ML estimates for real and hypothetical materials (not simulated directly)

Bi8Au7Ge9 in Pm, monoclinic; ML-r²SCAN+rVV10; estimated E_gap 0.0 eV
Mg4Au3Cu in R-3m, rhombohedral; ML-DFT (r2SCAN); estimated E_gap 0.0 eV
RbMnTl3HgF12 in P3m1; ML-DFT (r2SCAN); estimated E_gap 1.7 eV
CuHf2Si2 in C2/m, monoclinic; ML-DFT (r2SCAN); estimated E_gap 0.0 eV